Machine-learning estimates, not calculations

formula; space group; case; functional; migration barrier [eV]
bixbyite scandium(III) oxide; -; platinum hopping between interstitial positions, 2+ charge state; ML-estimated HSE; 1.9
TiSi2; Fddd; F migration by the interstitial mechanism, C54; surrogate r²SCAN; 0.93
Al (aluminum); -; vacancy-mediated boron diffusion on the aluminum sublattice; ML-r²SCAN; 1.22
Ge (germanium); -; vacancy-mediated gold diffusion on the germanium sublattice, 1+ charge state; ML-predicted r²SCAN; 0.88
zincblende boron arsenide; -; bromine hopping between interstitial positions, 1+ charge state; ML-r²SCAN; 1.99
AlN (aluminum nitride); -; silicon hopping between interstitial positions, 2+ charge state; ML-r²SCAN; 1.12
ZnSe (zinc(II) selenide); -; vacancy-mediated tin diffusion on the zinc sublattice, neutral charge state; ML-predicted r²SCAN; 1.65
YOF; R-3m; Sb migration by the interstitial mechanism, rhombohedral, charge +3; estimated HSE; 2.19
ordered zincblende SiGe; -; tantalum hopping between interstitial positions, 2+ charge state; surrogate r²SCAN; 2.24
Si (silicon); -; cobalt hopping between interstitial positions, 3+ charge state; ML-estimated r²SCAN; 1.01
anatase titania; -; silicon hopping between interstitial positions, neutral charge state; surrogate r²SCAN; 1.27
ZrO2; P21/c; Si migration by the interstitial mechanism, monoclinic, charge 0; ML-predicted r²SCAN; 2.26
3C-silicon carbide; -; calcium hopping between interstitial positions, 2+ charge state; ML-estimated HSE; 2.23
orthorhombic disilicon dinitride oxide; -; silver hopping between interstitial positions, 2+ charge state; surrogate r²SCAN; 0.69
MgO (magnesia); -; vacancy-mediated iron diffusion on the magnesium sublattice, 3- charge state; estimated r²SCAN; 1.85
ZnO; P63mc; Mo migration by the interstitial mechanism, wurtzite, charge 0; ML-predicted r²SCAN; 1.22